| Crystal | Symmetry | Theory | Predicted band gap with SOC [eV] |
|---|---|---|---|
| Cu4O(PO4)2 | P-1 | ML-r2SCANh | 2.89 |
| BaAgBiF6 | P42nm | ML-DFT-r2SCAN | 3.24 |
| Sr2MgSbAs | Cmc21 | ML-DFT-HSE06 | 1.40 |
| Ge6H13Br2NO5 | P21 | ML-DFT-HSE06 | 4.55 |
| Al6NbO12 | R-3 | ML-DFT-r2SCAN | 0.02 |
| BiLaAl2S6 | C2/c | ML-DFT-HSE06 | 2.48 |
| LaVHfO | P4/nmm | ML-DFT-r2SCAN | 0.00 |
| AgInSiS4 | I-4 | ML-DFT-HSE06 | 2.97 |